{"formula": "Ga6 Pd1 U3 V1 Zr3", "sg": "Imm2, no. 44", "xc": "ML-r2SCAN", "resistivity–mean free path product along the worst axis [×10⁻¹⁶ Ω m²]": 54}